Task: estimate the ML-r²SCAN result for C7 Sb4 Ti14 V4 (I4/mmm).
Answer: formation energy -0.74 eV/atom

Task: estimate the ML-r²SCAN, from the Fermi surface result for Bi3 C2 Te3 Ti3 Zr3 (P4mm).
Answer: mean plasma frequency 3.05 eV

Q: What does ML-r²SCAN+rVV10 give for Ge38Si33Te29 glass (at.%) (remark: a learned potential made the glass)?
A: The formation energy is 0.13 eV/atom.

Task: estimate the ML-r²SCAN result for RbLa3CN2O4 (P2).
Answer: static dielectric constant 15.8